Rough figures, taken from calculations and perturbed at random

crystal; space group; case; theory; remark; result
4H-SiC; -; nearest-neighbor pair of interstitial oxygen and an extra, interstitial nitrogen atom; approximate HSE06; "N_i–O_i can rearrange into a lower defect; the host may rearrange around N_i–O_i(+1)"; transition level above valence band (+2/+1) -0.14 eV
baddeleyite-type HfO2; -; Lu_Hf substitution; approximate HSE06; -; location of ε(+1/0) above the valence band edge 0.76 eV
wurtzite AlN; -; Ga interstitial in the +1 charge state; approximate r2SCAN; -; migration barrier (within the (0 0 1) plane) 0.42 eV
cubic GaAs; -; nearest-neighbour pair of the Si_Ga substitutional defect and Mg at a site normally held by Ga; approximate HSE06; -; E_B (neutral) 1.27 eV
CdTe; F-43m; Br_int in charge state -1, zinc-blende; approximate r2SCAN; -; migration barrier (in all three dimensions) 0.31 eV
silicon; -; nearest-neighbor pair of Pt at a Si site and an Al_Si substitution; approximate HSE06; -; binding energy with the Fermi level at mid-gap 0.62 eV
Hf0.5Zr0.5O2 in hafnia's polar orthorhombic form, with Hf and Zr in alternate (001) planes; -; La_Hf-Si_Hf pair; approximate HSE06; "some electrons of La_Hf–Si_Hf(-3) may be the host's own; some electrons of Si_Hf(-2) may be the host's own"; binding energy (attraction positive) for La_Hf(-1) + Si_Hf(-2) → La_Hf–Si_Hf(-3) 0 eV
wurtzite GaN; -; Co interstitial in the +1 charge state, unpaired electrons: 2; approximate HSE06; -; migration barrier (within the (0 0 1) plane) 0.9 eV
SiO2; -; diffusing P interstitials, q = +1, α-quartz; approximate HSE06; The lowest form's or the saddle's largest moves, in the smaller cell and then in HSE06, add up to over 0.8 Å, so HSE06's value is less sure; migration barrier (along [0 0 1]) 0.95 eV
sapphire (Al2O3); -; Mg_Al-Ti_Al complex; approximate HSE06; -; binding energy (attraction positive) for Mg_Al(0) + Ti_Al(+1) → Mg_Al–Ti_Al(+1) 0.28 eV
monoclinic ZrO2; P21/c; complex of a Si atom occupying a Zr site and a vacancy on the Zr site; approximate HSE06; "the host may rearrange around Si_Zr–v_Zr(0); Si_Zr–v_Zr(-4) may not be converged"; transition level for 0/-4 relative to the VBM 1.03 eV
C; Fd-3m; Te migration by the vacancy mechanism, diamond-cubic, on C's site, paired with a vacancy of C, charge 0; approximate r2SCAN; r2SCAN's barrier changed by -0.51 eV from the smaller supercell to the larger, so it may not be converged in the cell's size; activation energy for migration (in all three dimensions) 10.79 eV
hafnon, HfSiO4; -; Si_Hf-Ti_Hf complex; approximate HSE06; -; energy of the -1/-2 transition above the valence band top 6.04 eV
β-Si3N4; -; O_i defect as a nearest neighbour of P on the Si sublattice; approximate HSE06; -; position of the +1/0 level above the VBM 1.24 eV
h-BN; P63/mmc; C substituting for N paired with O replacing a N atom; approximate HSE06; -; energy released by the reaction C_N(-1) + O_N(+1) → C_N–O_N(0) 1.28 eV
rutile SnO2; -; complex of substitutional indium on the tin sublattice and the oxygen vacancy; approximate HSE06; at or just beyond a band edge in HSE06; transition level below conduction band (+1/-1) -0.48 eV
beta-Ga2O3; C2/m; complex of a tin atom occupying a gallium site and substitutional zirconium on the gallium sublattice; approximate HSE06; at or just beyond a band edge in HSE06; position of the +2/0 level above the VBM 4.4 eV
GeO2; -; Na(i), q = +1, α-quartz; approximate r2SCAN; 1 of the search's elastic bands or relaxations gave no result, which could hide a lower path; kinetic barrier to long-range diffusion (along [0 0 1]) 0.06 eV